Rough figures, taken from calculations and perturbed at random

Compound & Case & Functional & Result \\
\hline
diamond cubic Si & one Se atom in place of a host Si atom adjacent to a single H interstitial & approximate HSE06 & binding energy associated with Se_Si(+1) + H_i(-1) → Se_Si–H_i(0) 1.1 eV \\
wurtzite GaN & nearest-neighbor pair of the Ga vacancy and a Fe atom occupying a Ga site & approximate HSE06 & reaction energy gain for Fe_Ga(0) + v_Ga(-2) → Fe_Ga–v_Ga(-2) 0.43 eV \\